Rough figures, taken from calculations and perturbed at random

When the Cl–Ca complex (ClO–CaZr) in baddeleyite (ZrO2) is calculated with approximate DFT-HSE06, the E_b (energy released on pairing) for Ca_Zr′′ + Cl_O• -> (Ca_Zr-Cl_O)′ is 1.26 eV.
We ran approximate DFT-HSE06 on the Li–Pt complex (Li_i–Pt_Si) in Si and found that its E_b (energy released on pairing) for neutral defects is 0.83 eV.
We ran approximate DFT-HSE06 on the O–Ge complex (ON–GeSi) in beta-Si3N4 (remark: the host may rearrange around O_N(0)) and found that its E_b (energy released on pairing) for neutral defects is 1.04 eV.
We ran approximate DFT-HSE06 on the H–Mg complex (H_i–Mg_Ga) in GaAs and found that its E_b (energy released on pairing) for E_F at midgap is 0.62 eV.
We ran approximate DFT-HSE06 on the H–Ga complex (H_i–Ga_Si) in 4H-SiC and found that its E_b (energy released on pairing) for Ga_Si′ + H_i′ -> (Ga_Si-H_i)′′ is -0.43 eV.
We ran approximate DFT-HSE06 on the H–Ti complex (H_i–Ti_Mg) in MgO and found that its E_b (energy released on pairing) for Ti_Mg• + H_i′ -> (Ti_Mg-H_i)× is 1.61 eV.
When In on Ge's site next to a vacancy of Ge in diamond-cubic Ge [Fd-3m] is calculated with approximate DFT-HSE06, the E_b (energy released on pairing) for In_Ge′ + V_Ge′′ -> (In_Ge-V_Ge)′′′ is 0.88 eV.
We ran approximate DFT-HSE06 on the vacancy–Zr complex (VGa–ZrGa) in monoclinic Ga2O3 (remark: Zr_Ga–v_Ga can rearrange into a lower defect; v_Ga can rearrange into a lower defect) and found that its E_b (energy released on pairing) for neutral defects is 3.55 eV.
When the vacancy–Y complex (VO–YHf) in HfZrO4 [Pc, no. 7] (ordered mixed crystal) is calculated with approximate DFT-HSE06, the E_b (energy released on pairing) for neutral defects is 4.03 eV.
We ran approximate DFT-HSE06 on an oxygen divacancy (VO–VO) in alpha-quartz SiO2 and found that its E_b (energy released on pairing) for V_O× + V_O× -> (V_O-V_O)× is 0.11 eV.
We ran approximate DFT-HSE06 on the vacancy–Sn complex (VN–SnGa) in GaN and found that its E_b (energy released on pairing) for Sn_Ga• + V_N• -> (Sn_Ga-V_N)•• is 0.22 eV.
We ran approximate DFT-HSE06 on Al on In's site next to N on O's site in bixbyite In2O3 [Ia-3] and found that its E_b (energy released on pairing) for Al_In× + N_O• -> (Al_In-N_O)• is 0.63 eV.
When the Sr–Si complex (SrHf–SiHf) in ferroelectric orthorhombic HfO2 is calculated with approximate DFT-HSE06 (remark: the host may rearrange around Si_Hf–Sr_Hf(0); the host may rearrange around Sr_Hf(+2)), the E_b (energy released on pairing) for Fermi level at the host's own trapped hole's level is 0.32 eV.
When an oxygen divacancy (VO–VO) in rutile SnO2 is calculated with approximate DFT-HSE06, the E_b (energy released on pairing) for E_F at midgap is -0.31 eV.
When the La–B complex (LaHf–BSi) in zircon-type HfSiO4 is calculated with approximate DFT-HSE06, the E_b (energy released on pairing) for B_Si× + La_Hf′ -> (B_Si-La_Hf)′ is 0.45 eV.
We ran approximate DFT-HSE06 on the P–F complex (PGe–FO) in quartz-type GeO2 (remark: F_O–P_Ge(0) has rearranged away from the named sites) and found that its E_b (energy released on pairing) for neutral defects is 2.55 eV.
We ran approximate DFT-HSE06 on the P–B complex (PSi–BSi) in sinoite (Si2N2O) and found that its E_b (energy released on pairing) for neutral defects is 5.02 eV.
When the Ta–Cl complex (TaW–ClS) in 2H-WS2 is calculated with approximate DFT-HSE06, the E_b (energy released on pairing) for neutral defects is 1.7 eV.
We ran approximate DFT-HSE06 on the Ge–Ga complex (GeAl–GaAl) in corundum (Al2O3) (remark: some electrons of Ga_Al–Ge_Al(-3) may be the host's own; some electrons of Ga_Al(-2) may be the host's own) and found that its E_b (energy released on pairing) for Ga_Al′′ + Ge_Al′ -> (Ga_Al-Ge_Al)′′′ is -0.7 eV.
We ran approximate DFT-HSE06 on the H–Cu complex (H_i–Cu_Zn) in ZnO and found that its E_b (energy released on pairing) for E_F at the VBM is 0.32 eV.
We ran approximate DFT-HSE06 on the Mg–F complex (MgTi–FO) in tetragonal SrTiO3 (remark: sensitive to the host's soft mode; the perfect host can distort, which the reference lacks; the host may rearrange around Mg_Ti(0)) and found that its E_b (energy released on pairing) for neutral defects is 2.43 eV.
We ran approximate DFT-HSE06 on the S–P complex (SC–PC) in diamond (C) (remark: P_C–S_C(+3) may not be converged) and found that its E_b (energy released on pairing) for P_C• + S_C•• -> (P_C-S_C)••• is -3.43 eV.
When F on O's site next to F on O's site in alpha-SnO [P4/nmm] is calculated with approximate DFT-HSE06, the E_b (energy released on pairing) for neutral defects is -0.1 eV.
When the vacancy–Zn complex (VAl–ZnAl) in AlN is calculated with approximate DFT-HSE06 (remark: Zn_Al–v_Al can rearrange into a lower defect; v_Al can rearrange into a lower defect), the E_b (energy released on pairing) for Zn_Al′ + V_Al× -> (Zn_Al-V_Al)′ is -0.08 eV.
We ran approximate DFT-HSE06 on the Si–Si complex (SiGa–SiGa) in GaP and found that its E_b (energy released on pairing) for Si_Ga• + Si_Ga• + e⁻ -> (Si_Ga-Si_Ga)• is 0.56 eV.
When the Ca–Al complex (CaY–AlY) in cubic Y2O3 [Ia-3, no. 206] is calculated with approximate DFT-HSE06, the E_b (energy released on pairing) for Al_Y× + Ca_Y′ -> (Al_Y-Ca_Y)′ is 0.13 eV.
We ran approximate DFT-HSE06 on a vacancy of Se next to interstitial H in zinc-blende ZnSe [F-43m] and found that its E_b (energy released on pairing) for neutral defects is 1.67 eV.
When P on Si's site next to interstitial H in ZrSiO4 [I41/amd] is calculated with approximate DFT-HSE06, the E_b (energy released on pairing) for P_Si′ + H_i′ -> (P_Si-H_i)′′ is 0.43 eV.